# Estimates from a network trained on simulations for real and hypothetical materials (not calculations)

At the ML-r2SCAN level, CaCu₂Ge₆N₆ (space group #191) shows a formation energy of -0.10 eV/atom.
At the ML-r2SCAN level, a pair of Ce_Zr and Zr_Ce antisite defects in CeZr₃O₈ (space group #1) (charge: 0) shows an energy to exchange two nearby atoms of -0.10 eV.
According to ML-r2SCAN, the (110) surface of body-centered cubic W has an adsorption energy of H2O by r2SCAN of -0.67 eV.
At the ML-r2SCAN+rVV10 level, ordered CsPrTe₁.₅S₀.₅ (space group #166) shows a formation energy of -1.80 eV/atom.
At the ML model of the study of adsorption in HSE06+D4 (starting from r2SCAN's structures) level, the (211) surface of Mo3Si (space group Pm-3n) shows an adsorption energy of COOH by HSE06+D4 of -2.18 eV.
According to ML-r2SCAN+rVV10, Rb₁₀Ag₅H₅Br₁₂Cl₁₈ (space group #1) has a hole mass of 4.7 m_e.
According to ML-r2SCAN+rVV10 with HSE06 band edges, R-3 MgTiO3(0001) on R-3 NaBiO3(0001) has a valence offset (film less substrate) of 1.08 eV.
At the ML-r2SCAN+U level, Cu₂CoTeO₆ (space group #15) shows a mean electron effective mass of 3.6 m_e.